monoclinic Ca4PS2Br (001) (P2/m)
functional: ML-r2SCAN+rVV10
surface energy σ: 0.70 J/m^2

orthorhombic TlSBr (010) (Pmn21)
functional: ML-r2SCAN+rVV10
surface energy σ: 0.21 J/m^2